Surrogate-model predictions

Task: estimate the surrogate HSE06 result for a Sn_Al-C_Al pair in aluminium nitride (AlN) (remark: shallow levels aren't counted).
Answer: E_c − ε(+/0) 2.22 eV